Estimates, from a fitted model

Table. ML-estimated bulk modulus [GPa].
P2Pt3Se8: 22.3
TbCo2B2Br: 116
Fe2GaC: 182
Tl0.97Na0.03P5: 24.9
ZnCl2O6: 20.9
HfS1.88Te0.12: 38.6
CeMnO3: 138
LaCoSe3 (space group R-3c, no. 167): 69
Ti3Si0.2Ge0.8C2: 182
ZnCu2O4: 123
Dy2Ru2Cr7O28: 52
BaMn2TlSb3: 34.9
LiCu3(RhO3)2 (space group C2/m): 134
Mg3Sb0.398Bi0.597Zn0.995Te0.01: 46.1
Ba2Sn: 21.6
Bi4O17Sc4Ta2: 120
RbS3: 13.3
Sr2MgCr10Ge8: 88
AgYbTe2: 48.1
MgRb2SeO5: 41.6
Zr0.96H0.04O2: 183
Ni2W3Li: 222
LiCeB2: 81
Mo3NNi3: 307